Surrogate-model predictions

formula  method  remark  work of separation W_sep [J/m²]
Al2SiO5(101) (andalusite structure)–Ni(001) interface  estimated r2SCAN+rVV10  this method failed a lab check: a work of adhesion's change between two substrates  1.2
BaF2(110) (fluorite structure)–Ca(001) interface  estimated r2SCAN+rVV10  this method failed a lab check: a work of adhesion's change between two substrates  0.6
cubic HfC(100) on a tetragonal Ir3Si(101) substrate  estimated r2SCAN+rVV10  -  3.4
Pm-3m ZrRh3(110) on Pm-3m ErMg(110)  estimated r2SCAN+rVV10  -  4.4
tetragonal WSi2(110) on a cubic Li(110) substrate  estimated r2SCAN+rVV10  -  2
trigonal Ge2As2Te5(0001) on an orthorhombic RuAl2(101) substrate  estimated r2SCAN+rVV10  -  1.2
tetragonal In(110) on an orthorhombic RuSb2(010) substrate  estimated r2SCAN+rVV10  this method failed a lab check: work of separation  1.4
AlN(10−10) (wurtzite structure)–Hf(0001) interface  estimated r2SCAN+rVV10  this method failed its lab check  2.8
orthorhombic Ni2Si(101) on a cubic PdAs2(111) substrate  estimated r2SCAN+rVV10  -  2.6
hexagonal Ti(0001) on a hexagonal SrAs(10-10) substrate  estimated r2SCAN+rVV10  this method failed a lab check: work of separation  2.3
tetragonal W5Si3(100) on a tetragonal ZrH2(112) substrate  estimated r2SCAN+rVV10  -  2.4
cubic NdSb(100) on a cubic Ca2Ta2O7(100) substrate  estimated r2SCAN+rVV10  this method failed a lab check: work of separation  1